Sr₇H₁₂Br₂ in Imm2, orthorhombic; ML-r²SCAN; hole effective mass: 2.33 mₑ
CsOsCl6 in R-3m; ML-r²SCAN+rVV10; hole effective mass: 3.8 mₑ
Li₂ScGa₂SbRh₈O₁₉ in F4̄3m, cubic; ML-r²SCAN; hole effective mass: 7.1 mₑ
Mg₄Tl₄SnAs₂I₈ in R3̄m, rhombohedral; ML-HSE06 with spin-orbit coupling where it matters, averaged at 300 K, over all directions; avg. mh* at the HSE06 level: 0.34 mₑ
B20H12N2O8 in P-1; ML-r²SCAN+rVV10; hole effective mass: 7.7 mₑ
KBaYWO₆ in F4̄3m, cubic; ML-r²SCAN; hole effective mass: 2.51 mₑ
Rb₂MnS₂ in Ibam, orthorhombic; ML-r²SCAN+rVV10; hole effective mass: 8.4 mₑ
NaDyW₂O₈ in I4̄, tetragonal; ML-r²SCAN; hole effective mass: 3.4 mₑ
Li₄FeVTe₂S₁₂ in P1, triclinic; ML-r²SCAN+U; hole effective mass: 2.75 mₑ
Ag₂ZnBe₃Tl₂Te₈ in P4̄, tetragonal; ML-HSE06 with spin-orbit coupling where it matters, averaged at 300 K, over all directions; avg. mh* at the HSE06 level: 0.41 mₑ
BaSrTiF₆ in Imm2, orthorhombic; ML-r²SCAN+U; hole effective mass: 23.1 mₑ
TeAl2FeH7 in P63/mmc; ML-r²SCAN; hole effective mass: 1.99 mₑ